Machine-learning estimates, not calculations

At the estimated r2SCAN+rVV10 level, ZrW2(110) deposited on BiAlO3(11-20) (remark: this method failed a lab check: work of separation) shows a work of separation of 4.4 J/m².

At the estimated r2SCAN+rVV10 level, Mo5Ge3(100) deposited on BiGaO3(100) (remark: this method failed a lab check: work of separation) shows a work of separation of 1.6 J/m².

At the estimated r2SCAN+rVV10 level, Cu(001) on CaF2(110) (fluorite structure) (remark: this method failed a lab check: a work of adhesion's change between two substrates) shows a work of separation of 0.5 J/m².

At the estimated r2SCAN+rVV10 level, InOF(101) deposited on ZnRh2O4(110) shows a work of separation of 2.2 J/m².